Within ML-r2SCAN meta-GGA, rhombohedral Ca1 Li4 P2 [R-3m, #166] (at 300 K) is found to have a κph ∥ c of 3.8 W/mK.

Within ML-r2SCAN meta-GGA, monoclinic Mg3 O14 Sr1 V4 [P2_1/c, #14] (at 300 K) is found to have a κph ∥ c of 3.06 W/mK.

orthorhombic O3 Ra1 Se1 [Pnma, #62] (at 300 K) was studied in ML-r2SCAN meta-GGA, where its κph ∥ c equals 1.84 W/mK.

tetragonal Al1 Ga1 P2 [P-4m2, #115] (at 300 K) was studied in ML-r2SCAN meta-GGA, where its κph ∥ c equals 49 W/mK.